Properties predicted by machine learning for known or invented materials

ML-r²SCAN run on cubic HfNiTi₃(110) slab (Fm3̄m) finished: work function φ = 3.96 eV
ML-r²SCAN run on orthorhombic AuIn₂Pd₆ (Fmmm) finished: plasma frequency = 6.17 eV
ML-r2SCAN+rVV10 run on trigonal Ac₂H₂SeTe(0001) slab (P3̄m1) finished: specific surface energy = 0.88 J/m2
ML-r2SCAN+rVV10 with HSE06 band edges run on interface between AgMg(110) and LaScO₃(010) finished: Schottky barrier to the conduction band = 2.33 eV
ML-r2SCAN+rVV10 with HSE06 band edges run on tetragonal WO₃(001) on a tetragonal Si₃Ge(110) [diamond structure (100)] substrate finished: valence band offset (WO₃ relative to Si₃Ge) = -2.21 eV
ML-r2SCAN+rVV10 run on cubic Ga₃NTi₂ (Fm3̄) finished: predicted E_g = 0.00 eV
ML-r²SCAN run on cubic tin (Fd3̄m), dilute Mn impurity finished: heat of solution with respect to the pure elemental solute = 1.18 eV
ML-r2SCAN with HSE06 band edges run on laurionite-type barium hydroxide chloride, O vacancy, under the most favorable growth conditions for the defect (remark: further charges may be stable) finished: defect formation energy at mid-gap = 1.42 eV
ML-r2SCAN+rVV10 run on amorphous Ti67Nb26Si7 oxide (remark: a learned potential made the glass) finished: energy of formation from the elements = -3.14 eV/atom
ML-HSE06 + SOC run on GaSb/Al₀.₂₅Ga₀.₇₅As₀.₀₆₂₅Sb₀.₉₃₇₅ heterojunction on InP(110) (remark: this method failed a lab check) finished: conduction band offset (Al₀.₂₅Ga₀.₇₅As₀.₀₆₂₅Sb₀.₉₃₇₅ relative to GaSb) = 0.03 eV
ML-r²SCAN run on amorphous aluminum germanium strontium oxynitride (Ge/(Al+Ge+Sr) = 0.41, Sr/(Al+Ge+Sr) = 0.16, N/(N+O) = 0.37) (remark: a learned potential made the glass) finished: predicted electronic gap counting tail states = 2.87 eV
ML-r²SCAN run on tetragonal AlY₂Zr (P4mm) finished: predicted E_g = 0.00 eV